Machine-learning estimates, not calculations

Crystal & Method & Remark & Work of separation (WoS) [J m-2] \\
\hline
orthorhombic VB(010) deposited on tetragonal Ni$_{3}$P(110) & ML-predicted r2SCAN+rVV10 & - & 5.1 \\
P-3m1 HfTe2(0001) on Im-3m W(110) & ML-predicted r2SCAN+rVV10 & - & 1.3 \\
Fm-3m Pd(110) on F-43m ZnS(100) & ML-predicted r2SCAN+rVV10 & this method failed a lab check: work of separation & 2.5 \\
hexagonal TiB$_{2}$(10$\bar{1}$1) deposited on monoclinic Te$_{2}$O$_{5}$(100) & ML-predicted r2SCAN+rVV10 & this method failed a lab check: work of separation & 3.2 \\
tetragonal BaNb$_{4}$O$_{6}$(001) deposited on rock-salt KH(110) & ML-predicted r2SCAN+rVV10 & this method failed a lab check: work of separation & 1.7 \\
Pm-3n Mo3Si(100) on I41/amd In2S3(001) & ML-predicted r2SCAN+rVV10 & this method failed a lab check: work of separation & 2.2 \\
P63/mmc Hf(10-10) on R-3m KHoS2(10-14) & ML-predicted r2SCAN+rVV10 & this method failed a lab check: work of separation & 1.6 \\
R-3c NdAlO3(10-11) on P63/mmc K3Bi(0001) & ML-predicted r2SCAN+rVV10 & - & 0.8 \\
orthorhombic Ti$_{9}$Se$_{2}$(010) deposited on orthorhombic Ag$_{2}$SiO$_{3}$(010) & ML-predicted r2SCAN+rVV10 & this method failed a lab check: work of separation & 2.9 \\
aragonite-type LaBO$_{3}$(101) deposited on SiO$_{2}$(001) [I$\bar{4}$2d] & ML-predicted r2SCAN+rVV10 & - & 2.3 \\
cubic TiIr$_{3}$(100) deposited on rhombohedral Sr$_{2}$NI(10$\bar{1}$1) & ML-predicted r2SCAN+rVV10 & this method failed a lab check: work of separation & 1.3 \\
hcp Os(0001) deposited on rhombohedral PdCoO$_{2}$(0001) & ML-predicted r2SCAN+rVV10 & - & 6 \\